Q: What does ML-r2SCAN+rVV10 give for the ThS$_3$ homobilayer (remark: this method failed a lab check)?
A: The ideal work of separation is 0.279 J/m2.

Q: What does ML-r2SCAN+rVV10 give for RbCoS$_2$ (Immm)?
A: The hole mass is 1.46 m_e.

Task: estimate the ML-HSE06 + spin-orbit coupling result for the In$_{0.1875}$Al$_{0.0625}$Ga$_{0.75}$As/GaP$_{0.1875}$As$_{0.8125}$ heterojunction on In$_{0.625}$Al$_{0.375}$As$_{0.4375}$P$_{0.5625}$(001) (remark: this method failed a lab check).
Answer: valence-band edge of In$_{0.1875}$Al$_{0.0625}$Ga$_{0.75}$As above that of GaAs$_{0.8125}$P$_{0.1875}$ -0.07 eV

Q: What does ML-r2SCAN+rVV10 give for the Ni$_2$SbSe$_2$ homobilayer (remark: this method failed a lab check)?
A: The ideal work of separation is 0.492 J/m2.